Surrogate-model predictions

| crystal | method | remark | ideal work of separation [J/m2] |
|---|---|---|---|
| R-3m Bi4Se3(0001) on Fm-3m Co(110) | ML-r2SCAN+rVV10 | - | 1.99 |
| WC-type ZrTe(11-20)/cubic SrTiO3(100) junction | ML-r2SCAN+rVV10 | this method failed a lab check: work of separation | 1.7 |
| rock-salt MgO(100)/tetragonal ZnGa2Te4(100) junction | ML-r2SCAN+rVV10 | - | 0.23 |
| rock-salt MgO(100)/orthorhombic Rb2S5(001) junction | ML-r2SCAN+rVV10 | - | 0.4 |
| tetragonal TiGa3(101)/tetragonal HfO2(100) junction | ML-r2SCAN+rVV10 | this method failed a lab check: work of separation | 1.39 |
| Fm-3m HoS(100) on F-43m InP(100) | ML-r2SCAN+rVV10 | this method failed a lab check: work of separation | 1.11 |
| Al(001) on CdF2(111) (fluorite structure) | ML-r2SCAN+rVV10 | this method failed a lab check: a work of adhesion's change between two substrates | 1.03 |
| B2 YAg(100)/cubic Ni3Ge(110) junction | ML-r2SCAN+rVV10 | - | 3.93 |
| cubic ZrO2(110)/cubic MnS(100) junction | ML-r2SCAN+rVV10 | - | 1.46 |
| rhombohedral Ni3Se2(10-11)/tetragonal Ba2ZrO4(001) junction | ML-r2SCAN+rVV10 | this method failed a lab check: work of separation | 0.91 |
| orthorhombic antiperovskite Sr3SiO(010)/tetragonal RbAlF4(111) junction | ML-r2SCAN+rVV10 | - | 0.73 |
| cubic LaCd(100)/tetragonal Hf3Te2(001) junction | ML-r2SCAN+rVV10 | - | 1.3 |